Q: What does ML-DFT-r2SCAN give for ZrNb2WMoO13 in Pm?
A: The shear modulus G is 50 GPa.